Surrogate-model predictions

At the ML-estimated r2SCAN+rVV10 level, Cmcm TiSi2(010) on Pnnm FeAs2(010) (remark: this method failed a lab check: work of separation) shows a work of separation of 2.4 J/m2.

At the ML-estimated r2SCAN+rVV10 level, a Fe (110)/CuAl (001) stack shows a work of separation of 3.6 J/m2.

At the ML-estimated r2SCAN+rVV10 level, Ce (111) on Li₂O (110) (remark: this method failed a lab check: a work of adhesion's change between two substrates) shows a work of separation of 1.4 J/m2.

According to ML-estimated r2SCAN+rVV10, a BP (110)/Ag₂O (110) stack has a work of separation of 3.1 J/m2.

At the ML-estimated r2SCAN+rVV10 level, Fm-3m Ir(111) on I4/mmm WSi2(110) shows a work of separation of 5.4 J/m2.

At the ML-estimated r2SCAN+rVV10 level, a BaPd (010)/Pd₃S (111) stack shows a work of separation of 2 J/m2.

According to ML-estimated r2SCAN+rVV10, a Rh (111)/Ir₃Si (110) stack has a work of separation of 5.1 J/m2.

At the ML-estimated r2SCAN+rVV10 level, a MgS (100)/triclinic HfZrO₄ (001) [baddeleyite (001)] stack shows a work of separation of 1.8 J/m2.

According to ML-estimated r2SCAN+rVV10, a Dy (0001)/ZrB₁₂ (100) stack has a work of separation of 4.2 J/m2.

According to ML-estimated r2SCAN+rVV10, CuPd(110) on ZnF2(100) (rutile structure) (remark: this method has passed no lab check, and failed one on pairs that react) has a work of separation of 0.5 J/m2.

According to ML-estimated r2SCAN+rVV10, an Y₂BiO₂ (103)/AuZn (110) stack has a work of separation of 1.3 J/m2.

According to ML-estimated r2SCAN+rVV10, a HfSe₃ (001)/BaWO₄ (101) stack has a work of separation of 0.3 J/m2.